# Values estimated by a neural network for known or invented materials

ML-DFT (r2SCAN) gives MnNi4 (R-3m) a Fermi-level spin polarization magnitude of 58.3 %.